Rough figures, taken from calculations and perturbed at random

Formula	System	Theory	Binding energy of the complex (n-type limit, E_F = E_c, > 0 is attractive) [eV]
MgO	N_O–N_O center	approximate hybrid DFT (HSE06)	-0.58